These calculated values have been blurred a little, so none is exact

With approximate HSE06, we obtain for Sr on Hf's site next to Y on Hf's site in baddeleyite-type HfO2 (remark: the host may rearrange around Sr_Hf–Y_Hf(0); the host may rearrange around Sr_Hf(0)) a binding energy of the neutral pair of 0.33 eV.